Surrogate-model predictions for real and hypothetical materials (not calculations)

When Se vacancy migration in Bi2 O1 Se2 (space group Cmc21) (ion charge: 1, path: the easiest) is calculated with ML-r2SCAN on a learned potential's paths, the migration barrier Em is 0.71 eV.
When P21/m HfS3(001)/I-42d CuGaS2(110) is calculated with ML-r2SCAN+rVV10 with HSE06 band edges, the ΔEv (HfS3 relative to CuGaS2) is -0.96 eV.
We ran ML-r2SCAN and r2SCAN+rVV10 on As4 Ba3 Ge1 (space group Pnma) and found that its static dielectric constant κ is 19.0.
When As2 O6 Tl1 (space group P-31m) is calculated with ML-HSE06, the estimated band-gap energy is 2.32 eV.
We ran ML-r²SCAN on Hf6 N1 Sn2 (space group Fm-3m) and found that its K0 is 139 GPa.
We ran ML-r2SCAN+rVV10 on the Al(111)–PdCoO2(01−12) interface (remark: this method failed a lab check) and found that its W_sep is 2.70 J/m^2.
We ran ML-r2SCAN+rVV10 on Ca1 Cs1 P1 S4 (space group P21/m) and found that its hole effective mass is 1.49 m_0.
We ran ML-r2SCAN+rVV10 on As3 Hf5 (space group Pnma) and found that its formation enthalpy is -0.96 eV/atom.
When the monolayer ZrNCl/HfTe2 interface is calculated with ML-r2SCAN+rVV10, the unrelaxed separation energy per unit area is 0.20 J/m^2.
When Ca2 Ga1 Na2 Y1 Zn5 (space group R-3m) is calculated with ML-r²SCAN, the K0 is 33.8 GPa.
When O5 Pr4 Te1 (space group P-3m1) is calculated with ML-r²SCAN (remark: without LO-TO splitting), the maximum zone-center phonon frequency (no LO-TO splitting) is 499 cm-1.
We ran ML-RPBE on the (112) facet of Au2 Cu2 Sn1 (space group P4/mbm) and found that its adsorption energy of OH calculated with the RPBE functional is 0.40 eV.
We ran ML-r²SCAN on Al1 Ga7 N8 (space group Cm) (at 300 kelvin) and found that its kL (no isotope scattering) is 143 W/m-K.
When Na2Se·5H2O (space group Cmcm) is calculated with ML-HSE06, the optical dielectric constant is 2.55.
When the ZnS0.25Se0.625Te0.125/MgS heterojunction, strained to GaAs (001) is calculated with ML-HSE06+SOC (remark: this method failed a lab check), the ΔEc (MgS relative to ZnS0.25Se0.625Te0.125) is 0.55 eV.
When O5 Ru1 Ta1 (space group P2/m) is calculated with ML-HSE06, the estimated band-gap energy is 1.59 eV.